Formula; Space group; Case; Functional; Remark; Result
Ga6Al4Mn7Zr7; #174; -; ML-r²SCAN; -; bulk modulus B_0 102 GPa
amorphous Fe0.55Co0.29Zr0.16; -; -; ML-r²SCAN; a learned potential made the glass; formation energy 0.02 eV/atom
Sn2TeSe; R3m; Sn vacancy, in the growth that favours it most; ML-r2SCAN+rVV10 with HSE06 band edges; further charges may be stable; defect formation enthalpy with the Fermi energy at midgap -0.35 eV
Si0.59375Ge0.28125Sn0.125/Ge, pseudomorphic on Si0.75Ge0.25(001); -; -; ML-HSE06+SOC; this method failed a lab check; CBM of Ge relative to Si0.59375Ge0.28125Sn0.125 0.30 eV
amorphous Hf94Si6 oxide; -; -; ML-r2SCAN with HSE06's shift; "a learned potential made the glass; this method failed a lab check"; predicted optical band gap (Tauc) 5.53 eV
Au3SrCs2As2; #166; -; ML-r2SCAN+rVV10; -; conduction-band effective mass 0.34 m₀
Fe14RhIr; P31m; -; ML-r²SCAN; -; plasma energy 4.58 eV
(010) AlCo2Ge2 surface; #65; -; ML-r²SCAN; -; E_ads(N) from r2SCAN 0.25 eV
NbCs3H8; #9; -; ML-HSE; -; predicted energy band gap 3.55 eV
Si/In0.6875Ga0.3125P, pseudomorphic on InAs(001); -; -; ML-HSE06+SOC; this method failed a lab check; CBM of In0.6875Ga0.3125P relative to Si 0.54 eV
Fm-3m Pt(100) deposited on F-43m CdS(100); -; -; ML-r2SCAN+rVV10; this method failed a lab check; work of separation per unit area 2.78 J/m^2
CdSe/Cd0.875Mg0.125S0.25Se0.75, pseudomorphic on ZnTe(110); -; -; ML-HSE06+SOC; this method failed a lab check; VBM of CdSe relative to Cd0.875Mg0.125S0.25Se0.75 0.19 eV
ZrTiSnC; P-3m1; (0001) surface; ML-RPBE; -; hydrogen adsorption energy calculated with the RPBE functional -1.31 eV
Ta3ZrGa2LiO13; #4; Sc interstitial (Sc_i); an ML model of the study of a defect (r2SCAN, against HSE06's band edges); further charges may be stable; E_f(defect) at E_F = (E_V + E_C)/2 for the most favorable chemical potentials -0.33 eV
Sn2Ga3SeS5; #60; -; ML-r²SCAN; -; r2SCAN-calculated ε_inf 7.53
Rb3Na2Ca3N9; P31m; -; ML-r²SCAN; -; modulus of rigidity 15.4 GPa
β-In0.25Ga1.75O3/β-Al0.75In0.5Ga0.75O3, pseudomorphic on β-Al2O3(−201); -; -; an ML model of a dielectric-dependent hybrid+SOC; this method failed a lab check; VBM of β-In0.25Ga1.75O3 relative to β-Al0.75In0.5Ga0.75O3 -0.17 eV
(230) SiOF2 surface; #4; from the bulk band edges; ML-r²SCAN; -; ionization energy 10.21 eV
La3OsPb; P63/mmc; -; ML-r²SCAN; -; formation energy -0.49 eV/atom
I4/mmm Sr4P2O(110) on P63/mmc BN(0001); -; -; ML-r2SCAN+rVV10 with HSE06 band edges; -; VBM of Sr4P2O relative to BN 4.20 eV
BeNa2O2; #122; -; ML-r²SCAN; -; conduction-band effective mass 0.48 m₀
HgLuCsO3; #63; -; ML-r2SCAN+rVV10; -; effective mass of holes 2.11 m₀
Ruddlesden–Popper Sn2Sr3O7; #36; -; ML-r²SCAN; -; high-frequency dielectric constant 3.73
(103) Ti7Sc15SbN15 surface; #71; -; ML-r²SCAN; -; specific surface energy 1.57 J/m^2
MgBaGeS4; #11; -; ML-r2SCAN and r2SCAN+rVV10; -; high-frequency dielectric constant 4.74
Ga12Rb7K4CsF48; #166; -; ML-r²SCAN; -; predicted energy band gap 6.65 eV
Nb(110) on MgTiO3(10−14) (ilmenite structure); -; -; ML-r2SCAN+rVV10 with HSE06 band edges; -; barrier height Φ_Bn 0.82 eV
Co7Na3O14; #8; -; ML-r²SCAN; -; bulk modulus B_0 98 GPa
ML PdSe2/TiN(100) interface; -; -; ML-r2SCAN+rVV10 with HSE06 band edges; this method failed a lab check; barrier height Φ_Bn 0.66 eV
SrPt3Ge2; P6/mmm; -; ML-r²SCAN; -; predicted energy band gap 0.00 eV
Zr2Ga on Si(111), with segregated P; -; -; ML-r²SCAN; -; interfacial energy σ -0.38 J/m^2
Al72PoO71N24; #8; -; ML-HSE; -; predicted energy band gap 3.22 eV